Learned estimates of DFT results for real and hypothetical materials.

Crystal & Space group & Theory & Plasma energy ħω_p [eV] \\
\hline
monoclinic Tl$_{3}$Cr$_{2}$PaS$_{6}$ & No. 12 & ML-r²SCAN & 1.67 \\